| formula | theory | remark | ΦBn [eV] |
|---|---|---|---|
| ScNi2Ga on Ga2AsP(001) | ML-r²SCAN with HSE06 band edges | this method failed a lab check | 0.76 |
| PdGa₅ on an AlGaN₂(101̄0) substrate | ML-r²SCAN with HSE06 band edges | this method failed a lab check | 1.89 |
| ZrIr₂ on a c-BN(110) substrate | ML-r²SCAN with HSE06 band edges | this method failed a lab check | 2.91 |
| LaIr5 on Si(110), with segregated In | ML-r²SCAN with HSE06 band edges | this method failed a lab check | 0.61 |
| Sc5Si3 on diamond(001) | ML-r²SCAN with HSE06 band edges | this method failed a lab check | 3.96 |
| YSn₃ on a 4H-SiC(0001) substrate | ML-r²SCAN with HSE06 band edges | this method failed a lab check | 1.36 |
| PtSn on an AlP(001) substrate | ML-r²SCAN with HSE06 band edges | this method failed a lab check | 0.87 |
| LaIr₅ on a CdS(0001̄) substrate | ML-r²SCAN with HSE06 band edges | this method failed a lab check | 0.13 |
| Mo on an AlN(0001̄) substrate | ML-r²SCAN with HSE06 band edges | this method failed a lab check | 2.49 |
| WN on a Si(111) substrate, with interfacial Zr | ML-r²SCAN with HSE06 band edges | this method failed a lab check | 0.25 |
| ZrCu₅ on a 3C-SiC(110) substrate | ML-r²SCAN with HSE06 band edges | this method failed a lab check | 0.56 |
| ErBi on a c-BN(001) substrate | ML-r²SCAN with HSE06 band edges | this method failed a lab check; 4f levels left out | 3.42 |
| PdSn₃ on a ZnO(0001) substrate | ML-r²SCAN with HSE06 band edges | this method failed a lab check | -0.14 |
| WGe₂ on a c-BN(110) substrate | ML-r²SCAN with HSE06 band edges | this method failed a lab check | 2.99 |
| ErSb on an α-Ga₂O₃(0001) substrate | ML-r²SCAN with HSE06 band edges | this method failed a lab check; 4f levels left out | 0.36 |
| NiSi₂ on a ZnO(0001̄) substrate | ML-r²SCAN with HSE06 band edges | this method failed a lab check | -0.07 |